Estimated by a model fitted to DFT

[estimated r²SCAN+rVV10] I4_1/amd TbPO4 (110) covered by Pm-3m PrB6 (111) (remark: this method failed a lab check: work of separation): work per unit area to separate the interface into two free surfaces = 1.2 J/m²